Output of a DFT surrogate for known or invented materials (not simulated directly).

monoclinic caesium chromium tribromide (C2/c, no. 15) / ML-r²SCAN+U+rVV10 / hole mass 7.5 m_e
tetragonal La$_{4}$Si$_{2}$O$_{7}$Se$_{3}$ (I4$_{1}$/amd, no. 141), zirconium-for-lanthanum substitution / ML-HSE06 (remark: further charges may be stable) / transition level above valence band (0/-1) 2.74 eV
monoclinic Si$_{4}$H$_{16}$I$_{4}$N$_{2}$O$_{2}$Sn (P2$_{1}$/c, no. 14) / ML-r²SCAN+rVV10 / mean electron mass 0.92 m_e
hexagonal Ta$_{3}$In$_{2}$S$_{6}$ (P-62m, no. 189) / ML-r²SCAN+rVV10 / estimated band gap 0.00 eV
triclinic WNiSrBaO$_{6}$(1-10) surface (P-1, no. 2), from the bulk band edges / ML-HSE06 / ionization energy 6.20 eV
orthorhombic Sn$_{5}$Rh$_{3}$Y$_{2}$(001) surface (Ibam, no. 72) / ML-r²SCAN+rVV10 / surface energy 1.23 J/m2
rhombohedral ReEu$_{7}$Cl$_{12}$ (R-3, no. 148) / ML-r²SCAN+rVV10 / hole mass 22.5 m_e
amorphous Ge$_{0.8}$B$_{0.2}$O$_{1.9}$ gate dielectric on single-layer WSe$_{2}$ / ML-r²SCAN with hybrid band edges (remark: a learned potential made the glass; this method failed a lab check) / electron barrier 0.33 eV